Rough figures, taken from calculations and perturbed at random

| crystal | symmetry | system | method | remark | result |
|---|---|---|---|---|---|
| 4H-carborundum | - | Mg(Si)–C(Si) | approximate HSE06 hybrid DFT | - | (+1/0) level relative to the valence band maximum 0.25 eV |
| ZnSe (zinc monoselenide) | - | diffusion of interstitial Ga, 3+ charge state | approximate HSE06 hybrid DFT | - | barrier to long-range migration in three dimensions 2.32 eV |
| AlAs (aluminium arsenide) | - | Be(Al)–Be(Al) | approximate HSE06 hybrid DFT | - | complex binding energy (Fermi energy at the conduction band edge, > 0 is attractive) -0.14 eV |
| beta-trisilicon tetranitride | P6_3/m | H(i)–C(Si) | approximate HSE06 hybrid DFT | - | complex binding energy (C(Si)⁰ + H(i)⁺¹ → (C(Si)-H(i))⁺¹, > 0 is attractive) 0.88 eV |
| InGaZnO4 (indium gallium zinc oxide) | P2/m | Sn(Ga)–Mg(Zn), an ordered alloy | approximate HSE06 hybrid DFT | - | complex binding energy (Mg(Zn)⁰ + Sn(Ga)⁺¹ → (Mg(Zn)-Sn(Ga))⁺¹, > 0 is attractive) 0.19 eV |
| C | Fd-3m | C vacancy | approximate HSE06 hybrid DFT | - | (0/-1) level relative to the valence band maximum 1.97 eV |
| MgO (magnesium monoxide) | - | Li(Mg)–Ga(Mg) | approximate HSE06 hybrid DFT | - | complex binding energy (Ga(Mg)⁻¹ + Li(Mg)⁻¹ → (Ga(Mg)-Li(Mg))⁻², > 0 is attractive) 0.36 eV |
| cuprite red copper oxide | - | diffusion of interstitial B, 1- charge state | approximate r2SCAN meta-GGA | The program warned of excitonic_instability at the lowest form or on the highest hop, so an electronic state may not be the lowest; The lowest form's or the saddle's largest moves, in the smaller cell and then in HSE06, add up to over 0.8 Å, so HSE06's value is less sure | barrier to long-range migration in three dimensions 2.08 eV |
| rhombohedral lanthanum aluminium oxide | R-3c | H(i)–N(O) | approximate HSE06 hybrid DFT | - | (0/-2) level relative to the valence band maximum 4.41 eV |
| wurtzite beryllium monoxide | P6_3mc | v(Be)–Li(Be) | approximate HSE06 hybrid DFT | Li_Be–v_Be can rearrange into a lower defect | complex binding energy (neutral defects, > 0 is attractive) 1.44 eV |
| HfZrO4 (hafnium zirconate) | Pc | La(Hf)–F(O), an ordered alloy | approximate HSE06 hybrid DFT | the host may rearrange around F_O–La_Hf(+2); the host may rearrange around La_Hf(+1) | complex binding energy (F(O)⁺¹ + La(Hf)⁺¹ → (F(O)-La(Hf))⁺², > 0 is attractive) 0.16 eV |
| molybdenite (moly disulfide) | P6_3/mmc | v(S)–Cl(S) | approximate HSE06 hybrid DFT | - | (0/-1) level relative to the valence band maximum 0.84 eV |
| ZnTe (zinc telluride) | - | P(Te)–P(Te) | approximate HSE06 hybrid DFT | - | complex binding energy (P(Te)⁻¹ + P(Te)⁻¹ + 2 h⁺ → (P(Te)-P(Te))⁰, > 0 is attractive) -0.03 eV |
| monoclinic hafnium(IV) oxide | - | Nb(Hf)–In(Hf) | approximate HSE06 hybrid DFT | - | complex binding energy (Fermi energy at the conduction band edge, > 0 is attractive) -0.63 eV |
| diamond-cubic Ge | Fd-3m | C on Ge's site next to P on Ge's site | approximate HSE06 hybrid DFT | - | (+1/0) level's depth below the conduction band minimum 0.62 eV |
| m-zirconium(IV) oxide | - | F(i)–F(O) | approximate HSE06 hybrid DFT | F_O–F_i(+2) can rearrange into a lower defect; F_O–F_i can rearrange into a lower defect; F_i(+1) can rearrange into a lower defect; F_i can rearrange into a lower defect | complex binding energy (F(O)⁺¹ + F(i)⁺¹ → (F(O)-F(i))⁺², > 0 is attractive) -0.13 eV |